Throughout this document, values are a machine-learned model's estimates of what the named functional would produce, not calculations or measurements. Some random noise has been added.

For a nearest-neighbor Co_i–Ag_i pair in germanium, we find the estimated HSE06 E_b (neutral defects, energy cost of separating the pair) to be 0.9 eV.
The estimated HSE06 binding energy (positive if they attract) (between neutral defects) for the (Scᵢ–Liᵢ) defect complex in zinc blende Si₀.₅Ge₀.₅ (ordered arrangement of the alloy atoms) is 0.72 eV.
With the estimated r²SCAN functional, the solute segregation energy (energy with the dopant at its preferred interface site less that with it in the semiconductor) for the tellurium-on-Si substitution at the plane of contact between WC and Si(111) (remark: an idealized interface) works out to -1.7 eV.
Method: estimated HSE06; property: binding energy Eb (neutral pair from neutral constituents, energy released on pairing); structure: a Si-site vacancy complexed with Li at the Si position in zircon (ZrSiO₄); value: about 3.5 eV.
Note on F on Si's site next to Sr on Si's site in zinc-blende SiGe (F-43m, an ordered alloy): binding energy Eb for neutral pair from neutral constituents (isolated defects minus complex) with estimated HSE06 is about 2.4 eV.
Applied to the complex formed by a scandium substitutional on nitrogen and a selenium substitutional on oxygen in orthorhombic disilicon dinitride oxide (Cmc2_1), estimated HSE06 gives the association energy (neutral defects, energy cost of separating the pair) as about 0.35 eV.
For an interface holding boron impurities at 1.2e15 cm⁻² between Cu(111) and V$_2$O$_5$(001) (remark: this method failed a lab check: a work of adhesion's change between two substrates), estimated r²SCAN+rVV10 gives the relaxed separation work as 1.7 J m-2.
Estimated film-substrate work of separation (including relaxation, with the impurity remaining on the surface where it is more stable) for a layer of Bi(0001) on a substrate of Ta-terminated TaB$_2$(0001) with boron at a coverage of 1.57 ML sandwiched between them (remark: not checked against measurements) (estimated r²SCAN): 1.47 J m-2.
The estimated r²SCAN value of the best-site segregation energy (interface minus semiconductor interior) for boron substituting for Si at the plane of contact between Os (hcp) and Si(001) (remark: an idealized interface) is -0.96 eV.
Evaluating the relaxed adhesion energy (work per area to split the interface, minimized over which surface keeps the impurity) for Tl(0001) in contact with LiTaO$_3$(10$\bar{1}$0) across an interface containing an amount of boron equivalent to 2.11 ML (remark: this method failed a lab check: a work of adhesion's change between two substrates) with estimated r²SCAN+rVV10 gives 0.6 J m-2.
In the case of the In(101)/Al-terminated AlB$_2$(0001) interface after the addition of fluorine impurities at 7.2e14 cm⁻² (remark: not checked against measurements), the relaxed separation work from estimated r²SCAN is about 0.3 J m-2.
Estimated HSE06 predicts the pair binding energy (neutral defects, positive means attraction) for a complex of a Sb dopant on a Si site and an Ag interstitial defect (Sb_Si–Agᵢ) in 3C-carborundum to be 0.23 eV.
Modelling substitutional gallium on the Si site at the interface of NbGe$_2$ on Si(001) (remark: an idealized interface) with estimated r²SCAN, one finds that the bulk-to-interface transfer energy (dopant energy at the best interface site minus that in the semiconductor) is -1.3 eV.
The E_bind (neutral defects, isolated defects minus complex) obtained with estimated HSE06 for the Ni–As complex (Niᵢ–As_Si) in Si is 0.7 eV.
Our estimated r²SCAN estimate of the dopant segregation energy for an extra nickel atom between lattice sites placed at the Zr (hcp)-on-Ge(111) interface (remark: an idealized interface) is about -2.1 eV.
